Estimated by a model fitted to DFT

At the ML-estimated r2SCAN+rVV10 level, monoclinic Pd₇Se₂(001) on fcc Rh(100) shows a work of separation of 3.4 J/m².
At the ML-estimated r2SCAN+rVV10 level, cubic Si(100) on monoclinic Ta₂O₅(110) shows a work of separation of 1.3 J/m².
At the ML-estimated r2SCAN+rVV10 level, P63/mmc Re(10-10) on C2/c LaNbO4(110) (remark: this method failed a lab check: work of separation) shows a work of separation of 1.3 J/m².
At the ML-estimated r2SCAN+rVV10 level, TaN(10-10) [P-62m] on hexagonal LiO(11-20) (remark: this method failed a lab check: work of separation) shows a work of separation of 6 J/m².
At the ML-estimated r2SCAN+rVV10 level, cubic Mo₃Si(111) on hexagonal Ti₂InN(0001) shows a work of separation of 4.4 J/m².
According to ML-estimated r2SCAN+rVV10, cubic ScAl₃(100) on hexagonal Sr(10-11) has a work of separation of 1.6 J/m².
At the ML-estimated r2SCAN+rVV10 level, orthorhombic HfSi(110) on hexagonal NbN(10-10) shows a work of separation of 2.1 J/m².
According to ML-estimated r2SCAN+rVV10, cubic MgAg(111) on β-Mg₂V₂O₇(001) (remark: this method failed a lab check: work of separation) has a work of separation of 1.1 J/m².